compound & symmetry & system & method & remark & ionisation energy [eV] \\
\hline
gallium(III) oxide (Ga$_2$O$_3$) & R$\bar{3}$c & (01$\bar{1}$2) face & ML-r2SCAN meta-GGA & - & 6.9 \\
PrCuO$_3$ (30$\bar{2}$) & P2$_1$/c & - & ML-r2SCAN+U & 4f levels left out & 5.6 \\